To the reader: each result here is what a machine-learned model estimates the named functional would give, not a calculation or measurement. Some random noise has been added.

Result for a layer of Ru(0001) on a substrate of tugarinovite-type MoO2(-101) with 1.2e15 H atoms per square centimetre sandwiched between them (remark: this method has passed no lab check, and failed one on pairs that react), ML-estimated r2SCAN+rVV10 level, interfacial work of separation (both surfaces relaxed, impurity retained by the one that binds it more strongly): about 0.67 J/m².
According to ML-estimated r2SCAN+rVV10, the relaxed separation work (lower of the values for leaving the impurity on the film or on the substrate) for an interface holding F at a coverage of 1/2 ML between RuAl(110) and YOF(0001) (rhombohedral oxyfluoride structure) (remark: this method failed a lab check: a work of adhesion's change between two substrates) equals about 0.4 J/m2.
Density functional theory with ML-estimated r2SCAN puts the relaxed work of separation (impurity left on the energetically preferred surface) for the Ir(111)/Sr2TiO4(001) (K2NiF4 structure) boundary decorated with N at a dose of 3.3e14 cm^-2 (remark: not checked against measurements) at 0.70 J/m2.
For Rh(001)/HfO2(101) (tetragonal zirconia structure) with an amount of S equivalent to 1/2 ML between film and substrate (remark: this method failed a lab check: a work of adhesion's change between two substrates), the ML-estimated r2SCAN+rVV10 relaxed adhesion energy (work per area to split the interface, minimized over which surface keeps the impurity) is 0.3 J/m².
Note on NiAl(110) deposited over O at 0.56 monolayer coverage on rhombohedral oxyfluoride-type YOF(0001) (remark: not checked against measurements): relaxed work of adhesion with ML-estimated r2SCAN is 0.7 J/m².
In the ML-estimated r2SCAN+rVV10 description of Au(111)/K-ended KMgF3(001) (cubic perovskite structure) with 10.6 atoms/nm² of Cl between film and substrate (remark: this method failed a lab check: a work of adhesion's change between two substrates), the work of separation (relaxed, with the impurity staying on whichever surface gives the lower energy) is 0.3 J/m2.
At the ML-estimated r2SCAN level, the separation energy per unit area (after relaxation, impurity kept on the side that minimizes the energy) for V(110) on fluorite-type PbF2(111) with an amount of Cl equivalent to 0.33 ML trapped beneath the film (remark: not checked against measurements) is 0.76 J/m2.
According to ML-estimated r2SCAN+rVV10, the work of adhesion (energy per area to part the interface into relaxed surfaces, leaving the impurity where the energy is lower) for the Zn(0001)/LaScO3(100) (orthorhombic perovskite structure) boundary decorated with P at an areal density of 9.5 nm^-2 (remark: this method failed a lab check: a work of adhesion's change between two substrates) equals 0.9 J/m².
